Ca0.5Ba0.5TiO3/Na0.5K0.5NbO3 heterostructure, coherently strained to (001)-oriented Ba0.5Ca0.5TiO3; an ML model of a dielectric-dependent hybrid+SOC (remark: this method failed a lab check); electron barrier from the first layer into the second -0.48 eV
β-Ga1.5In0.5O3/β-Al0.75In0.5Ga0.75O3 heterostructure, coherently strained to (−201)-oriented β-Ga2O3; an ML model of a dielectric-dependent hybrid+SOC (remark: this method failed a lab check); electron barrier from the first layer into the second 0.36 eV
NaTaO3/SrSnO3 heterostructure, coherently strained to (001)-oriented CaZrO3; an ML model of a dielectric-dependent hybrid+SOC (remark: this method failed a lab check); electron barrier from the first layer into the second -0.21 eV
PbTiO3/LaSc0.5Al0.5O3 heterostructure, coherently strained to (001)-oriented CaTiO3; an ML model of a dielectric-dependent hybrid+SOC (remark: this method failed a lab check); electron barrier from the first layer into the second 2.81 eV
β-In0.25Al0.75GaO3/β-Al0.5In0.25Ga1.25O3 heterostructure, coherently strained to (−201)-oriented β-Al0.75In0.5Ga0.75O3; an ML model of a dielectric-dependent hybrid+SOC (remark: this method failed a lab check); electron barrier from the first layer into the second -0.23 eV
SrSnO3/BaGe0.75Ti0.25O3 heterostructure, coherently strained to (001)-oriented GdScO3; an ML model of a dielectric-dependent hybrid+SOC (remark: this method failed a lab check); electron barrier from the first layer into the second -0.51 eV
KTa0.5Nb0.5O3/SrHfO3 on Sr0.5Ca0.5HfO3(001); an ML model of a dielectric-dependent hybrid+SOC (remark: this method failed a lab check); electron barrier from the first layer into the second 2.75 eV
SrTiO3/Ca0.5Pb0.5Hf0.75Ti0.25O3 on LSAT(001); an ML model of a dielectric-dependent hybrid+SOC (remark: this method failed a lab check); electron barrier from the first layer into the second 0.88 eV